Properties predicted by machine learning for real and hypothetical materials (not calculations):

ML-r2SCAN meta-GGA run on indium fluoride (InF3) (#62) finished: mean electron effective mass = 0.47 electron masses
ML-r2SCAN meta-GGA run on body-centered cubic vanadium, isolated Sn impurity finished: heat of solution from its element = -0.46 eV
ML-HSE06 + spin-orbit coupling run on In0.3125Al0.6875N/In0.25Al0.75N on ZnO(0001) (remark: this method failed a lab check) finished: hole barrier from the first layer into the second = 0.10 eV
ML-r2SCAN meta-GGA run on film of Ba3Ag on a-SiO2 (remark: a learned potential made the glass; this method failed a lab check) finished: effective work function = 2.82 eV
ML-r²SCAN+rVV10 run on Ga4NP3 (C2/c) finished: mean lattice thermal conductivity with one isotope of each element at 300 K by the Boltzmann equation in r2SCAN = 26.0 W/(m K)
ML-r²SCAN+rVV10 run on monolayer BiOI on AuAl2(111) finished: unrelaxed work of separation = 0.34 J/m²
an ML model of a dielectric-dependent hybrid + spin-orbit coupling run on β-Al0.75In0.5Ga0.75O3/β-Ga1.5Al0.5O3, pseudomorphic on β-Al0.5In0.25Ga1.25O3(−201) (remark: this method failed a lab check) finished: electron barrier from the first layer into the second = 0.07 eV
ML-r2SCAN meta-GGA run on Mo2S3 contact on Si(100) finished: interface energy = 0.75 J/m²
ML-HSE06 hybrid DFT run on Ac2ZrSnSeO9 (#38) finished: electronic permittivity = 3.90
ML-r²SCAN+rVV10 run on BaF2(110) (Fm-3m) grown on IrSi(010) (Pnma) (remark: this method failed a lab check) finished: work of separation = 0.83 J/m²
ML-r²SCANh run on NiTe2O5 (#60) finished: static dielectric constant = 13.0
ML-r²SCAN+rVV10 run on C16H14O4 (#2) finished: formation energy = -0.23 eV per atom
ML-r²SCAN+rVV10 with HSE06 band edges run on TiN(100) (Fm-3m)/BaSnO3(100) (Pm-3m), fit 3 (remark: this method failed a lab check) finished: electron barrier = -0.82 eV
ML-r2SCAN meta-GGA run on NbRhCuIn (#216), (110) surface finished: ionization potential = 4.55 eV
ML-r2SCAN meta-GGA run on SrTi4O8 (C2/m) finished: static dielectric constant = 24.0
ML-r2SCAN meta-GGA run on strontium sulfate (SrSO4) (#141) (remark: without LO-TO splitting) finished: highest zone-center phonon frequency = 1142 cm⁻¹